Q: What does ML-r2SCAN+U give for SrNiFe(PO<sub>4</sub>)<sub>2</sub> (space group P-1, triclinic) (remark: without LO-TO splitting)?
A: The highest optical phonon frequency at Γ is 1134 1/cm.

Task: estimate the ML-r2SCAN+rVV10 result for a Cu<sub>3</sub>Au(111) coating on TiO<sub>2</sub>(101) (anatase type) (remark: this method failed a lab check).
Answer: ideal work of separation (W<sub>sep</sub>) 0.7 J/m2